Neural-network predictions for materials that may not exist

Calculations on Cu2TeSe2(31-2) (C2/m) with ML-PBEsol yield a WF of 4.95 eV.

With ML-r2SCAN+rVV10, we obtain for Bi(001) (Pmmn) a surface energy γ of 0.33 J m-2.